To the reader: each result here is what a machine-learned model estimates the named functional would give, not a calculation or measurement. Some random noise has been added.

Within ML-predicted HSE06 hybrid DFT, the interstitial binding energy (relative to the existing neutral cluster and a distant neutral interstitial, positive if bound) for the complex formed when an extra Cr atom between lattice sites joins the vacancy-centred Zn2V cluster in germanium comes to about 2.0 eV.
Our ML-predicted HSE06 hybrid DFT estimate of the interstitial-to-cluster binding energy for diamond cubic Si containing the Mn_i defect attached to the vacancy-dopant cluster CV (remark: all defects neutral) is 4.05 eV.
In the case of α-Ge containing an extra Cu atom between lattice sites attached to a cluster of two Al substituted next to a vacancy, the trap binding energy (last interstitial only, all species neutral, positive if trapped) from ML-predicted HSE06 hybrid DFT is about 2.62 eV.
Our ML-predicted HSE06 hybrid DFT estimate of the binding energy E_b for neutral pair from neutral constituents (energy cost of separating the pair) for a defect pair of germanium-site tantalum and silicon-site hafnium in zincblende Si0.5Ge0.5 (ordered mixed crystal) is 1.5 eV.
System: the Cr_Si–Co_i center in silicon-I; functional: ML-predicted HSE06 hybrid DFT; binding energy (positive if they attract) (between neutral defects): 1.67 eV.
In the case of a cluster of one As and one B substituted next to a vacancy in diamond cubic Si (Fd-3m), the total association energy (energy released when the vacancy and all dopants come together, all species neutral) from ML-predicted HSE06 hybrid DFT is about 2.5 eV.
For Sn on Si's site next to vanadium on Si's site in zinc-blende SiGe (F-43m, an ordered alloy), ML-predicted HSE06 hybrid DFT gives the binding energy (positive if they attract) (between neutral defects) as 0.42 eV.
ML-predicted HSE06 hybrid DFT | an extra Nb atom between lattice sites attached to the N3V cluster in Si (silicon) | neutral-interstitial binding energy | 1.5 eV
ML-predicted HSE06 hybrid DFT binding energy (positive if they attract) (between neutral defects) for the Zn_Si–C_i complex in diamond cubic Si: 2.2 eV.
Checked the ML-predicted HSE06 hybrid DFT binding energy of the added interstitial for interstitial Ti added to the vacancy-dopant cluster Al2V in diamond cubic Si (Fd-3m) (remark: all defects neutral) and got 1.9 eV.
The ML-predicted HSE06 hybrid DFT result for the binding energy E_b (positive means attraction) for neutral pair from neutral constituents of a complex of an Au-for-Ge substitution and a H-for-Si substitution in zinc-blende SiGe (chemically ordered alloy) is 1.1 eV.
